Estimates for ideal, clean interfaces

Pm-3m YAg(100) on F-43m BP(100) / ML-estimated r2SCAN+rVV10 (remark: this method failed a lab check: work of separation) / interface separation energy 3.29 J/m^2
film of orthorhombic Cs2Se3 (010) on cubic SrTiO3 (100) / ML-estimated r2SCAN+rVV10 / interface separation energy 0.56 J/m^2
film of hexagonal Ni3N (0001) on hexagonal MgB2 (0001) / ML-estimated r2SCAN+rVV10 / interface separation energy 5.04 J/m^2
film of cubic LaRu2 (110) on cubic ZrRh3 (110) / ML-estimated r2SCAN+rVV10 / interface separation energy 4.57 J/m^2
film of α-SrUO4 (01-12) on tetragonal SmSF (001) / ML-estimated r2SCAN+rVV10 / interface separation energy 0.56 J/m^2
film of cubic Fe (100) on defect chalcopyrite ZnIn2Te4 (100) / ML-estimated r2SCAN+rVV10 (remark: this method failed a lab check: work of separation) / interface separation energy 1.3 J/m^2
film of cubic GaN (110) on cubic La2O3 (110) / ML-estimated r2SCAN+rVV10 / interface separation energy 1.39 J/m^2
film of tetragonal MgF2 (100) on cubic CsF (100) / ML-estimated r2SCAN+rVV10 / interface separation energy 0.27 J/m^2